Estimates, from a fitted model

# ML-estimated workfunction [eV]; ML-estimated bulk modulus [GPa]; ML-estimated Debye temperature [K]; ML-estimated volume per atom V₀ [Å³ per atom]; ML-estimated melting temperature [K]
InAlNi2 = 4.60 141 344 13.56 1570
OH₆NCuBr₃ = 5.14 17.5 205 14.01 476
SnIr₂Se₄ = 5.20 96 232 20.7 1388
AgH₃.₈₈Na₀.₁₂Si₂S₂N₃ = 5.03 32.6 321 13.64 739
SrTe₆ = 4.80 23.9 145 34.7 778
AlTeH₇C₂Br₄ = 4.95 8.4 150 18.33 416
Rh0.92Pd0.08 = 5.12 256 450 13.86 2000
AlSe = 5.36 30.1 243 24.3 1375
orthorhombic YAgZrSe₄ (Imma) = 4.65 62 198 25.6 1481
CuSi₂ = 4.90 112 475 15.55 1058
TiCu₃Au = 4.79 152 293 13.60 1300
hexagonal SrCu (P6₃/mmc) = 2.67 23.4 173 31.4 875